Learned estimates of DFT results for possibly hypothetical materials (not first-principles results)

1. NiSnSr (space group P21/m): ML-DFT-r2SCAN elastic constant (C33) 68 GPa
2. monoclinic V$_2$S$_9$ (space group C2/c, no. 15): ML-r²SCAN+rVV10 elastic constant (C33) 46 GPa
3. tetragonal Ga$_4$BiP$_5$ (space group I4/mmm, no. 139): ML-DFT-r2SCAN elastic constant (C33) 159 GPa
4. triclinic Mn$_2$Si$_3$Zn$_2$ (space group P-1, no. 2): ML-DFT-r2SCAN elastic constant (C33) 211 GPa